A fitted model's guesses for known or invented materials (not calculations):

With ML-DFT (r2SCAN), we obtain for Cd2BeSe3 (Cmc2_1) an electronic part of the relative permittivity at the r²SCAN level of 6.22.

Calculations on Li4Zr2TiGe2O12 (C2/c) with ML-DFT (r2SCAN) yield an electronic part of the relative permittivity at the r²SCAN level of 3.85.

Calculations on CuAuCl6 (P312) with ML-hybrid DFT (HSE06) yield an optical dielectric constant of 5.68.

Calculations on AuV2S4 (Imm2) with ML-r2SCANh yield an optical dielectric constant of 12.2.

Calculations on Sn(NH3)Br2 (Cm) with ML-DFT (r2SCAN) yield an electronic part of the relative permittivity at the r²SCAN level of 4.25.

Calculations on Ga2AlAsSe3 (P-1) with ML-DFT (r2SCAN) yield an electronic part of the relative permittivity at the r²SCAN level of 7.18.

With ML-hybrid DFT (HSE06), we obtain for Li3Cd2SbO6 (P1) an optical dielectric constant of 3.62.

With ML-r2SCAN+U and HSE06, we obtain for CdGaCrO4 (Imma) an optical dielectric constant of 4.11.

With ML-DFT (r2SCAN), we obtain for C7H9N3O4 (P-1) an optical dielectric constant of 2.83.

Calculations on RbSnClO6 (P6_322) with ML-DFT (r2SCAN) yield an optical dielectric constant of 2.57.

With ML-HSE06, on the structure from r2SCAN+rVV10, we obtain for H12C25S2 (I-42d) a high-frequency dielectric constant (HSE06) of 4.28.

With ML-PBE0, we obtain for KNdP4O12 (P2_1) an optical dielectric constant of 2.44.

Calculations on CsRbGdLuO4 (P2/m) with ML-DFT (r2SCAN) yield an electronic part of the relative permittivity at the r²SCAN level of 3.78.

Calculations on Be2LaSbO6 (R-3) with ML-DFT (r2SCAN) yield an optical dielectric constant of 3.58.

With ML-DFT (r2SCAN), we obtain for LuAlTeO6 (P-31c) an optical dielectric constant of 3.55.

With ML-hybrid DFT (HSE06), we obtain for MnTiTeO6 (P-31c) an optical dielectric constant of 4.18.